{"compound": "Li5Co3HgCl14", "space_group": "Imm2", "method": "ML-r2SCAN+U+rVV10", "m_e* [m_e]": 13.3}
{"compound": "Rb2CeSi6O15", "space_group": "C2/c", "method": "ML-r2SCAN", "modulus of rigidity (G) [GPa]": 30.7}
{"compound": "cubic TaC (100)/orthorhombic GdGaO3 (001) junction", "method": "ML-r2SCAN+rVV10", "remark": "this method failed a lab check", "work of separation per unit area [J/m^2]": 1.96}
{"compound": "monolayer SnSe2 contacted by PdBi2", "method": "ML-r2SCAN+rVV10 with HSE06 band edges", "remark": "this method failed a lab check", "n-SBH [eV]": 0.08}
{"compound": "MgZr2Pt3", "space_group": "P4/mmm", "method": "ML-r2SCAN", "modulus of rigidity (G) [GPa]": 45.1}
{"compound": "Mg0.5625Cd0.4375S/In0.25Al0.75As0.75P0.25 heterostructure, strained to InAs0.4375P0.5625 (001)", "method": "ML-HSE06 + SOC", "remark": "this method failed a lab check", "ΔE_v (Cd0.4375Mg0.5625S relative to In0.25Al0.75As0.75P0.25) [eV]": -1.52}
{"compound": "MgSi2Se5", "space_group": "C2221", "system": "at 300 K", "method": "ML-r2SCAN+rVV10", "phonon thermal conductivity of the isotopically pure crystal [W m-1 K-1]": 2.79}
{"compound": "cubic Y2RuAl intermetallic", "space_group": "Fm-3m", "system": "(3 3 1) face", "method": "ML-r2SCAN", "surface energy γ [J/m^2]": 1.23}
{"compound": "tetragonal BiOBr (001)/trigonal SiO2 (10-11), lattice match 4", "method": "ML-r2SCAN+rVV10 with HSE06 band edges", "ΔE_v (BiOBr relative to SiO2) [eV]": 1.70}
{"compound": "ZnO/In0.125Al0.6875Ga0.1875N heterostructure, strained to ZnO (0001)", "method": "ML-HSE06 + SOC", "remark": "this method failed a lab check", "ΔE_v (ZnO relative to In0.125Al0.6875Ga0.1875N) [eV]": 0.34}
{"compound": "trigonal W2Se3S", "space_group": "P3m1", "system": "S vacancy (V_{S}), at the defect's most favorable μ limit", "method": "ML-r2SCAN+rVV10 with HSE06 band edges", "remark": "further charges may be stable", "E_form (E_F at midgap) [eV]": 2.34}
{"compound": "LuSbPd3S6", "space_group": "P2/c", "system": "(010) surface", "method": "ML-r2SCAN+rVV10", "surface energy γ [J/m^2]": 0.66}